ML-DFT (r2SCAN) predicts that Nb6Ti2ScSb3C12 in P4mm, #99 has a G of 107 GPa.
ML-r2SCAN with HSE06 band edges predicts that a NbTe2 contact to O-terminated diamond(100) (remark: this method failed a lab check) has a Schottky barrier to the conduction band of 2.33 eV.
ML-r2SCAN+rVV10 gives the (20-1) surface of AuRuTe4 in P2/m an E_surf of 0.58 J m⁻².
ML-r2SCAN and r2SCAN+rVV10 gives Ag2MgZrTeS3 in Cm a static relative permittivity of 11.6.
ML-DFT (r2SCAN) gives Ga3RhSr in I4mm, #107 an electrical resistivity at 300 K of 26.0 μΩ-cm.
ML-r2SCAN with HSE06's shift gives amorphous Al49Sc28Hf16Si7 oxide (remark: a learned potential made the glass; this method failed a lab check) a predicted optical band gap E_g from the Tauc plot of 5.83 eV.
ML-r2SCAN with HSE06 band edges gives O_{B} in SnB3O6 in P21/c, #14 (remark: further charges may be stable) a (0/+1) CTL above the VBM of 1.31 eV.
ML-DFT (r2SCAN) gives Zn3Rh4As in P4/mmm, #123 a compression modulus of 200 GPa.